Values estimated by a neural network for materials that may not exist (not simulated directly):

Compound; Method; Unrelaxed work of adhesion [J/m²]
tantalum(111)–1L WSi₂N₄ interface; ML-r²SCAN+rVV10; 0.53
PdBi₂–1L tungsten disulfide interface; ML-r²SCAN+rVV10; 0.34
copper(111)–1L α-In₂Se₃ (octahedral indium down) interface; ML-r²SCAN+rVV10; 1.25
thallium(101̄0)–1L bismuth oxybromide interface; ML-r²SCAN+rVV10; 0.31
Td-WTe₂–1L tin monoxide interface; ML-r²SCAN+rVV10; 0.20
palladium ditelluride–1L antimony telluride interface; ML-r²SCAN+rVV10; 0.32
monolayer ZrS3 on TaSe2; ML-r²SCAN+rVV10; 0.28
tungsten(111)–1L tin diselenide interface; ML-r²SCAN+rVV10; 6.38
monolayer MoS2 on Tl(0001); ML-r²SCAN+rVV10; 0.50
monolayer MoSSe (S side down) on Cd(0001); ML-r²SCAN+rVV10; 0.51
cobalt disilicide (111)–1L arsenene interface; ML-r²SCAN+rVV10; 0.79
zinc(101̄0)–1L antimonene interface; ML-r²SCAN+rVV10; 0.43
molybdenum(111)–1L molybdenum disulfide interface; ML-r²SCAN+rVV10; 2.12
zirconium(0001)–1L tin selenide interface; ML-r²SCAN+rVV10; 4.22
zinc(0001)–1L molybdenum diselenide interface; ML-r²SCAN+rVV10; 0.46
monolayer WS2 on NbS2; ML-r²SCAN+rVV10; 0.32
nickel(111)–1L platinum diselenide interface; ML-r²SCAN+rVV10; 1.63
hafnium ditelluride–1L antimony telluride interface; ML-r²SCAN+rVV10; 0.25
Cu₃Au(111)–1L WSSe (S side down) interface; ML-r²SCAN+rVV10; 0.72
hafnium(0001)–1L zirconium nitride chloride interface; ML-r²SCAN+rVV10; 1.07
monolayer GaS on Ag(110); ML-r²SCAN+rVV10; 0.50
cadmium(101̄0)–1L bismuth selenide interface; ML-r²SCAN+rVV10; 0.45
monolayer InSe on RhTe2; ML-r²SCAN+rVV10; 0.29
cobalt disilicide (110)–1L hafnium diselenide interface; ML-r²SCAN+rVV10; 0.56
titanium disulfide–1L platinum disulfide interface; ML-r²SCAN+rVV10; 0.26
nickel disilicide (111)–1L molybdenum diselenide interface; ML-r²SCAN+rVV10; 0.39
vanadium disulfide–1L α-In₂Se₃ (octahedral indium down) interface; ML-r²SCAN+rVV10; 0.25
iron(100)–1L phosphorene interface; ML-r²SCAN+rVV10; 4.48
arsenic(0001)–1L tin selenide interface; ML-r²SCAN+rVV10; 0.37
1T-TaSe₂–1L indium monoselenide interface; ML-r²SCAN+rVV10; 0.24
cobalt(101̄0)–1L zirconium disulfide interface; ML-r²SCAN+rVV10; 1.79
vanadium nitride (100)–1L molybdenum disulfide interface; ML-r²SCAN+rVV10; 0.68